compound; symmetry; system; functional; remark; result
monoclinic intermetallic La₄Ag₂In₅; P2/m; -; ML-r²SCAN; -; G-modulus 22.8 GPa
orthorhombic intermetallic Ta₂Ni₃Rh₃; Amm2; -; ML-PBEsol with spin–orbit coupling; -; electrical resistivity at 300 K 29.9 μΩ-cm
monoclinic Y₆GaSe₃Sb₂; C2/m; neutral Ga-site vacancy, Ga-rich; ML-r2SCAN+rVV10; -; formation energy 1.77 eV
Rb2Tc(BO3)2; R-3m; -; ML-r²SCAN; -; ΔE_f -2.20 eV per atom
Sr2ZrTi2O8; P-6; -; ML-HSE06; -; estimated band gap 4.56 eV
hexagonal Hf₃Ti₂₀In₉N₄ (hafnium titanium indium nitride); P6̄m2; -; ML-PBEsol with spin–orbit coupling; -; electrical resistivity at 300 K 120 μΩ-cm
trigonal FeGe₁₅C₁₆; P3₁; (0001) face; ML-r²SCAN; -; surface energy 2.05 J/m^2
Cu (100)/HfSe₂ monolayer; -; -; ML-r2SCAN+rVV10 with HSE06 band edges; this method failed a lab check; n-type Schottky barrier 0.20 eV
orthorhombic V₃TeMo₅N₅; Cmcm; -; ML-r²SCAN; -; estimated band gap 0.00 eV
InₓAl₁₋ₓSb (x = 0.5)/In₀.₁₈₇₅Al₀.₆₈₇₅Ga₀.₁₂₅Sb heterojunction on a (001) In₀.₈₇₅Al₀.₁₂₅Sb substrate; -; -; ML-HSE06 with spin–orbit coupling; this method failed a lab check; valence band step from In₀.₁₈₇₅Al₀.₆₈₇₅Ga₀.₁₂₅Sb to In₀.₅Al₀.₅Sb -0.02 eV
silicon scandium oxynitride glass (Sc/(Si+Sc) = 0.1, N/(N+O) = 0.22); -; -; ML-r²SCAN; a learned potential made the glass; ΔE_form -2.49 eV per atom
monoclinic Cu₃Ni₉B₄As₄; C2/m; -; ML-r²SCAN; -; K_0 164 GPa
BaSi₆ on top of Si (111), with Ge segregation; -; -; ML-r²SCAN; -; areal energy density of the interface 0.03 J/m^2
silicon lanthanum oxynitride glass (La/(Si+La) = 0.23, N/(N+O) = 0.56); -; -; ML-r2SCAN with HSE06's shift; "a learned potential made the glass; this method failed a lab check"; estimated Tauc gap 4.53 eV
As (0001)/PtS₂ monolayer; -; -; ML-r2SCAN+rVV10 with HSE06 band edges; this method failed a lab check; n-type Schottky barrier 0.43 eV
monoclinic Ca₂MgSn₃Te₆ (calcium magnesium tin telluride); C2/m; (111̄) face, from the bulk band edges; ML-r²SCAN; -; ionisation energy 4.10 eV